a-HfO2–Zn3Hf interface, interfacial oxygen 2 nm⁻² by ML-r2SCAN (remark: a learned potential made the glass) => work of separation W_sep without relaxation 3.01 J/m^2